- a-Si–Sc–Ca–Ta–O (16 at.% Si, 7.6 at.% Sc, 7.6 at.% Ca, 5.1 at.% Ta and 63.7 at.% O): ML-r²SCAN with HSE06's shift (remark: a learned potential made the glass; this method failed a lab check) estimated Tauc gap 5.6 eV